Estimated by a model fitted to DFT

Q: What does surrogate HSE06 give for Mn$_\text{i}$–Ti$_\text{Si}$ in 4H-SiC in P6$_3$mc?
A: The binding energy (positive if they attract) (Ti_Si(-1) + Mn_i(0) → Ti_Si–Mn_i(-1)) is 1.16 eV.